Properties predicted by machine learning for known or invented materials (not calculations).

We ran ML-r2SCAN on a learned potential's paths on K vacancy diffusion in ordered KTa0.5Nb0.5O3 in R3 (ion charge: 1, path: the easiest) and found that its migration barrier is 0.9 eV.

We ran ML-r2SCAN on a learned potential's paths on migration of the La interstitial in lanthanum zinc telluride (La5Zn2Te) in I4/mcm (path: the easiest) and found that its migration barrier is 0.3 eV.

When Co migration by the interstitial mechanism in Co4Al3Ge in Pmmm (path: the easiest) is calculated with ML-r2SCAN on a learned potential's paths, the migration barrier is 0.2 eV.

We ran ML-r2SCAN+rVV10 on a learned potential's paths on O migration by the interstitial mechanism in Sr4Sc2BiO3 in R3 (path: the easiest) and found that its migration barrier is 1.1 eV.

We ran ML-HSE06 on a learned potential's paths on As vacancy diffusion in Sc2Tl3InAs6O24 in P21/c (ion charge: 2, path: the easiest) and found that its migration barrier is 1.9 eV.

We ran ML-r2SCAN on a learned potential's paths on migration of the Zr interstitial in zirconium (Zr) in Fd-3m (path: the easiest) and found that its migration barrier is 0.2 eV.

We ran ML-HSE06 on a learned potential's paths on S vacancy diffusion in ordered Hg0.5Cd0.5S in P-4m2 (ion charge: -2, path: the easiest) and found that its migration barrier is 0.8 eV.

When migration of the P interstitial in LuHfTiGaP3 in P-3m1 (path: the easiest) is calculated with ML-r2SCAN on a learned potential's paths, the migration barrier is 1.0 eV.

When migration of the Cd interstitial in magnesium cadmium sulfide (Mg2CdS3) in P1 (ion charge: 2, path: the easiest) is calculated with ML-r2SCAN+rVV10 on a learned potential's paths, the migration barrier is 0.6 eV.

We ran ML-r2SCAN+rVV10 on a learned potential's paths on S migration by the vacancy mechanism in Au5S6 in C2/m (path: the easiest) and found that its migration barrier is 1.2 eV.

When migration of the Ba interstitial in barium zinc iridium oxide (Ba3ZnIrO6) in C2/c (ion charge: 2, path: the easiest) is calculated with ML-r2SCAN+rVV10 on a learned potential's paths, the migration barrier is 0.7 eV.

We ran ML-HSE06 on a learned potential's paths on Sn vacancy diffusion in stannic sulfide (SnS2) in Pnma (ion charge: 2, path: the easiest) and found that its migration barrier is 1.0 eV.

We ran ML-r2SCAN on a learned potential's paths on La vacancy diffusion in Ca2LaRu intermetallic in Pnma (path: the easiest) and found that its migration barrier is 1.0 eV.

When N migration by the interstitial mechanism in Co3PdN in Pm-3m (path: the easiest) is calculated with ML-r2SCAN on a learned potential's paths, the migration barrier is 1.6 eV.

We ran ML-HSE06 on a learned potential's paths on migration of the Bi interstitial in thallium bismuth scandium sulfide (Tl3Bi2ScS6) in C2/m (ion charge: 2, path: the easiest) and found that its migration barrier is 0.8 eV.

We ran ML-HSE06 on a learned potential's paths on Mg vacancy diffusion in Hf2MgSiGe3O13 in P-1 (ion charge: 2, path: the easiest) and found that its migration barrier is 2.4 eV.

When O vacancy diffusion in indium oxide (InO2) in C2/c (ion charge: -2, path: the easiest) is calculated with ML-r2SCAN on a learned potential's paths, the migration barrier is 0.8 eV.

When N vacancy diffusion in protactinium nitride (Pa2N) in I41/amd (path: the easiest) is calculated with ML-r2SCAN on a learned potential's paths, the migration barrier is 2.2 eV.

When Li vacancy diffusion in Li4P3NbO12 in R3 (ion charge: 1, path: the easiest) is calculated with ML-HSE06 on a learned potential's paths, the migration barrier is 0.8 eV.

We ran ML-r2SCAN+rVV10 on a learned potential's paths on migration of the Cd interstitial in ordered Zn0.125Cd0.875Te in F-43m (ion charge: 2, path: the easiest) and found that its migration barrier is 0.6 eV.

We ran ML-HSE06 on a learned potential's paths on migration of the Sc interstitial in CaLu5Sc5SiO18 in Pmc21 (ion charge: 2, path: the easiest) and found that its migration barrier is 1.6 eV.

When migration of the In interstitial in Ba2MgPt4In4 intermetallic in Cmcm (path: the easiest) is calculated with ML-r2SCAN on a learned potential's paths, the migration barrier is 0.4 eV.

We ran ML-r2SCAN on a learned potential's paths on migration of the H interstitial in cerium nickel tin hydride (CeNiSnH) in Pnma (path: the easiest) and found that its migration barrier is 0.4 eV.

We ran ML-r2SCAN on a learned potential's paths on O migration by the vacancy mechanism in Y7ScO12 in C2/c (charge: -2, path: the easiest) and found that its migration barrier is 1.0 eV.